According to ML-r2SCAN+rVV10, Au₂BiSe (R-3m) has a plasma frequency of 7.07 eV. At the ML-r²SCAN level, the (100) surface of UMnB4 (Pbam) shows a work function of 3.92 eV.